None of the values below was calculated or measured; each is a machine-learned estimate of what the named method would yield. Some random noise has been added.

Q: What is the estimated r2SCAN+rVV10 relaxed separation work for a film of Al₃Sc(111) on C49-type TiSi₂(001) with S at 4.2 atoms per nm² at the interface (remark: this method has passed no lab check, and failed one on pairs that react)? A: about 0.85 J m-2.
The estimated DFT-HSE06 binding energy (positive if they attract) (between neutral defects) for the Fe$_\text{i}$–Te$_\text{S}$ complex in tungstenite (WS$_{2}$) (P6$_{3}$/mmc) is 0.1 eV.
Next is the S_i defect added to a single Te2V defect in Si-I (remark: all defects neutral), where estimated DFT-HSE06 puts the binding energy of the added interstitial at about 3.13 eV.
This section concerns a substitutional Ti impurity adjacent to a Pt interstitial defect in Ge, whose binding energy E_b (energy released on pairing) for neutral defects in estimated DFT-HSE06 is about 2.1 eV.
In this work, the work of separation for the Au(001)/TiN(001) interface after the addition of 3.7 atoms of N per square nanometre (remark: this method has passed no lab check, and failed one on pairs that react) at the estimated r2SCAN+rVV10 level is about 1.4 J m-2.
Method: estimated DFT-HSE06; property: trap binding energy (last interstitial only, all species neutral, positive if trapped); structure: the complex formed when a single H interstitial joins a vacancy with two Sb on neighbouring lattice sites in diamond-cubic Ge (Fd-3m); value: about 2.30 eV.
Result for the Li-Mg pair (Li_Si–Mg_Si) in Si, estimated DFT-HSE06 level, binding energy (positive if they attract) (between neutral defects): about 2.09 eV.
For a N_i-Sc_i pair in cubic boron monoarsenide (F-43m), we find the estimated DFT-HSE06 binding energy (positive if they attract) (between neutral defects) to be 2.82 eV.
Next is Ir(111)/Sr-ended SrHfO₃(010) with 4.0e14 atoms/cm² of F between film and substrate (remark: this method failed a lab check: a work of adhesion's change between two substrates), where estimated r2SCAN+rVV10 puts the relaxed adhesion energy (work per area to split the interface, minimized over which surface keeps the impurity) at about 1.0 J m-2.
This section concerns a pair made of a gold substitutional and a nitrogen substitutional in Si, whose complex binding energy (> 0 is attractive) for neutral pair from neutral constituents in estimated DFT-HSE06 is about 2.05 eV.
For reference, the estimated DFT-HSE06 pair binding energy (> 0 is attractive) for neutral pair from neutral constituents for interstitial Ni next to interstitial Ni in theta-Al2O3 (C2/m) is about 1.01 eV.
For interstitial Zr at the boundary between Si(001) and a film of CuAl₂ (remark: an idealized interface), we find the estimated DFT-r2SCAN segregation energy (negative when the best interface site is more stable than a site inside the semiconductor) to be -2.61 eV.
Method: estimated DFT-HSE06; property: E_b (positive means attraction) for neutral pair from neutral constituents; structure: H on a lattice site neighboring interstitial Nb in germanium; value: 2.2 eV.
The entry for the hafnium-bromine pair (Hf$_{\mathrm{i}}$–Br$_{\mathrm{Ge}}$) in zincblende Si$_{0.5}$Ge$_{0.5}$ (an ordered alloy) records the estimated DFT-HSE06 E$_{bind}$ (energy cost of separating the pair) for neutral defects as 2.5 eV.
Evaluating the incremental interstitial binding energy for diamond-cubic Ge (Fd-3m) containing an interstitial Ti atom attached to the vacancy-dopant cluster N2V (remark: all defects neutral) with estimated DFT-HSE06 gives 4.3 eV.
